Surrogate-model predictions

Q: What does ML-predicted r2SCAN+rVV10 give for P63/mmc Ti2AlC(0001) on P63/mmc Cr2AlC(0001)?
A: The ideal work of separation (W_sep) is 4.99 J m-2.

Task: estimate the ML-predicted r2SCAN+rVV10 result for Hf2Ge(112) on top of Ti2O(01-11).
Answer: ideal work of separation (W_sep) 3.05 J m-2

Task: estimate the ML-predicted r2SCAN+rVV10 result for Ti2O(0001) on top of Ni3Si(100).
Answer: ideal work of separation (W_sep) 6 J m-2

Q: What does ML-predicted r2SCAN+rVV10 give for YRh2(100) on top of Bi2TeO6(010) (remark: this method failed a lab check: work of separation)?
A: The ideal work of separation (W_sep) is 2.87 J m-2.